{"compound": "In0.8125Al0.1875As/In0.6875Al0.3125P on GaAs(001)", "method": "ML-HSE06 + spin-orbit coupling", "remark": "this method failed a lab check", "hole barrier from the first layer into the second [eV]": 0.73}
{"compound": "ZnSe/In0.25Ga0.75As0.9375Sb0.0625, pseudomorphic on Ge(110)", "method": "ML-HSE06 + spin-orbit coupling", "remark": "this method failed a lab check", "hole barrier from the first layer into the second [eV]": -1.21}